Calculated results with some random noise added

Cu replacing a Zn atom next to a Zn interstitial in wurtzite ZnO was studied in approximate HSE06 (remark: Cu_Zn–Zn_i(+2) has rearranged away from the named sites), where its defect-pair binding energy for Cu_Zn(0) + Zn_i(+2) → Cu_Zn–Zn_i(+2) equals 0.85 eV.
Within approximate HSE06, the P_Si substitutional defect with B at a site normally held by Si as its nearest neighbour in 4H-SiC is found to have a binding energy with the Fermi level at mid-gap of 0.6 eV.
Sn on Ga's site next to a vacancy of In in crystalline InGaZnO4, with Ga and Zn ordered in rows was studied in approximate HSE06 (remark: Sn_Ga–v_In(-1) can rearrange into a lower defect; Sn_Ga–v_In can rearrange into a lower defect), where its reaction energy gain for Sn_Ga(+1) + v_In(-2) → Sn_Ga–v_In(-1) equals 0.51 eV.
A complex of the C-on-N substitution and Sc on the Al sublattice at nearest-neighbour separation in wurtzite AlN (P63mc) was studied in approximate HSE06, where its pair binding energy at total charge 0 equals 0.65 eV.